Machine-learning estimates, not calculations

compound  symmetry  system  method  remark  result
monoclinic gallia  -  nearest-neighbor S_O–Mn_Ga pair  ML-estimated DFT-HSE06  shallow levels aren't counted  transition level ε(+4/+3) measured down from the CBM 2.99 eV
monoclinic zirconium oxide  -  nearest-neighbor F_O–B_Zr pair  surrogate DFT-HSE06  shallow levels aren't counted  transition level ε(0/-1) measured down from the CBM 0.27 eV
hexagonal boron nitride  -  nearest-neighbor W_B–N_B pair  surrogate DFT-HSE06  shallow levels aren't counted  transition level ε(-1/-2) measured down from the CBM 0.14 eV
alpha-Al2O3  R-3c  Te on O's site next to interstitial Fe  ML-estimated DFT-HSE06  shallow levels aren't counted  transition level ε(+2/+1) measured down from the CBM 4.71 eV